These calculated values have been blurred a little, so none is exact

zinc-blende GaAs in No. 216, As vacancy next to an In dopant on a Ga site | approximate HSE06 (remark: v_As can rearrange into a lower defect) | binding energy of the complex for p-type limit, E$_{F}$ = E$_{v}$ (energy cost of separating the pair): 0.42 eV
sapphire (Al$_{2}$O$_{3}$), Zr dopant on an Al site next to a Ca dopant on an Al site | approximate HSE06 | binding energy of the complex for Ca$_{Al}$′ + Zr$_{Al}^{•}$ ⇌ (Ca$_{Al}$–Zr$_{Al}$)$^{×}$ (energy cost of separating the pair): 0.99 eV
beta-Ga2O3 in C2/m, In on Ga's site next to Mg on Ga's site | approximate HSE06 | binding energy of the complex for In$_{Ga}^{×}$ + Mg$_{Ga}^{•}$ ⇌ (In$_{Ga}$–Mg$_{Ga}$)$^{•}$ (energy cost of separating the pair): 0.01 eV
baddeleyite-type HfO$_{2}$, O vacancy next to a Ti dopant on a Hf site | approximate HSE06 | binding energy of the complex for Ti$_{Hf}^{×}$ + V$_{O}^{••}$ ⇌ (Ti$_{Hf}$–V$_{O}$)$^{••}$ (energy cost of separating the pair): 0.22 eV